# Learned estimates of DFT results for materials that may not exist

## WCu2Se4 (2L)
ML-r²SCAN+rVV10 results
remark: this method failed a lab check
W_sep: 0.311 J/m²

## AsF4 (2L)
ML-r²SCAN+rVV10 results
remark: this method failed a lab check
W_sep: 0.242 J/m²